Formula & Space group & System & Functional & Surface energy γ [J/m2] \\
\hline
La1 Mn1 Ni1 P2 & I-4m2, #119 & (103) surface & ML-r2SCAN & 0.88 \\
Sr2NiIn & Amm2 & (131) surface & ML-r2SCAN & 0.55 \\
Ag1 Sb1 Sr1 & Pnma, #62 & (210) surface & ML-r2SCAN & 0.59 \\
Ga1 In1 Te3 & P6_1, #169 & (10-10) surface & ML-r2SCAN & 0.28 \\
Ac2 Cl2 O7 Ta2 & C2/m, #12 & (310) surface & ML-r2SCAN & 0.76 \\
Br1 Cs1 Rb8 & P3m1, #156 & (10-13) surface & ML-r2SCAN+rVV10 & 0.12 \\
Ge8 S48 Sb15 Se1 & P1, #1 & (11-1) surface & ML-r2SCAN & 0.18 \\
Gd2Cr3Co & P63/mmc & (20-21) surface & ML-r2SCAN & 1.38 \\
GdS & Fm-3m & (100) surface & ML-r2SCAN & 0.66 \\
Nb1 Y5 & Cmme, #67 & (001) surface & ML-r2SCAN+rVV10 & 1.17 \\
B2 O6 Pb1 Zn2 & Pccn, #56 & (032) surface & ML-r2SCAN & 0.53 \\
Cl5 Cs3 Hg1 & I4/mcm, #140 & (110) surface & ML-r2SCAN+rVV10 & 0.26 \\